Machine-learning estimates, not calculations

ML-predicted r2SCAN+rVV10 gives P4/nmm CaHI(001) on F-43m InP(100) a work of separation of 0.34 J/m². ML-predicted r2SCAN+rVV10 predicts that Fddd Sc2Se3(001) on Pnma Cd2GeAs4(001) has a work of separation of 0.49 J/m². ML-predicted r2SCAN+rVV10 gives Be(0001) on top of TiGa₃(101) a work of separation of 2.87 J/m². ML-predicted r2SCAN+rVV10 predicts that C2/c Ta6S(100) on Fd-3m YNi2(100) has a work of separation of 3.32 J/m². ML-predicted r2SCAN+rVV10 gives MgAu(111) on top of Ga₂Te₅(100) (remark: this method failed a lab check: work of separation) a work of separation of 1.01 J/m². ML-predicted r2SCAN+rVV10 predicts that NaInS₂(101̄4) on top of RbN₃(112) has a work of separation of 0.33 J/m². ML-predicted r2SCAN+rVV10 gives Fd-3m Si(100) on I-42d CuAlTe2(001) a work of separation of 1.39 J/m². ML-predicted r2SCAN+rVV10 gives CuTe(001) on top of SrMg₂N₂(0001) (remark: this method failed a lab check: work of separation) a work of separation of 0.57 J/m². ML-predicted r2SCAN+rVV10 gives Ag₂F(101̄0) on top of PdHg(110) a work of separation of 1.41 J/m². ML-predicted r2SCAN+rVV10 gives PdCoO₂(011̄2) on top of SrZn₂P₂(0001) (remark: this method failed a lab check: work of separation) a work of separation of 0.93 J/m². ML-predicted r2SCAN+rVV10 predicts that P63/mmc Tl(0001) on Fm-3m Tl2PtCl6(111) (remark: this method failed a lab check: work of separation) has a work of separation of 0.57 J/m². ML-predicted r2SCAN+rVV10 gives CoPt(100) on top of CuAu₃(111) a work of separation of 3.12 J/m².